1. Rb3TmBe3S6 in Pm: ML-r2SCAN meta-GGA electron effective mass 0.73 electron masses
2. CdNiSn₄F₁₂ in P1: ML-r2SCAN+rVV10 formation energy -2.40 eV per atom